Output of a DFT surrogate for materials that may not exist (not calculations):

Task: estimate the ML-r2SCANh result for Ag2MoS4 (I-42m, no. 121).
Answer: static k value 6.7